Properties predicted by machine learning for known or invented materials (not simulated directly)

With ML-HSE, we obtain for O4SrTe in #60 a predicted band-gap energy of 4.30 eV. Calculations on the (20-1) surface of GaGe3N5 in Pm with ML-r²SCAN yield an ionization potential of 5.88 eV. With ML-r²SCAN, we obtain for a dilute P solute in Ir in Im-3m a heat of solution ΔH_sol from the pure element of 1.19 eV. Calculations on C2Hf3 in #70 with ML-r²SCAN yield a shear modulus of elasticity of 125 GPa.